Rough figures, taken from calculations and perturbed at random

[approximate HSE06 hybrid DFT] HZO (HfZrO4) [Pc], Al-La pair (Al_Zr–La_Hf), chemically ordered alloy (remark: the host may rearrange around Al_Zr–La_Hf(0)): ε(2−/0) − Ev = 1.35 eV
[approximate HSE06 hybrid DFT] diamond cubic silicon, Ga-Ga pair (Ga_Si–Ga_Si): ε(2−/1−) − Ev = 1.09 eV
[approximate HSE06 hybrid DFT] m-hafnium oxide, S-Sn pair (S_O–Sn_Hf) (remark: the host may rearrange around S_O–Sn_Hf(+6); S_O–Sn_Hf(+6) may not be converged; a level of S_O–Sn_Hf may be missing): ε(4+/6+) − Ev = 0.66 eV
[approximate HSE06 hybrid DFT] alpha-Al2O3 [R-3c], C on Al's site next to a vacancy of O (remark: a lower state of C_Al–v_O(+4) may be missing; C_Al–v_O(+4) may not be converged; C_Al–v_O(+3) may not be converged; C_Al–v_O can rearrange into a lower defect): ε(3+/4+) − Ev = 0.38 eV
[approximate HSE06 hybrid DFT] 4H-silicon carbide, Al-O pair (Al_Si–O_C): ε(0/1+) − Ev = 2.6 eV